# A fitted model's guesses for possibly hypothetical materials (not calculations)

formula & symmetry & system & theory & remark & transition level ε(+/0) measured from the VBM [eV] \\
\hline
InSe (indium monoselenide) & C2/m, #12 & substitutional F on the Se site ($\mathrm{F_{Se}}$) & ML-r2SCAN+rVV10 with HSE06 band edges & further charges may be stable & 1.33 \\